Estimates, from a fitted model

ML-estimated bandgap [eV]
monoclinic OsAuCa2O6 [P21/c] = 0.51
Ti3Y2CaO10 = 3.37
Au0.2F3Rh0.8 = 1.83
Cs0.6K0.4CdF3 = 6.51
C12Cl10O = 2.23
ScCsO2 = 4.90
Cu2TiNd2Pr4O13 = 1.84
Tb2ScCr0.92Fe0.08O6 = 2.80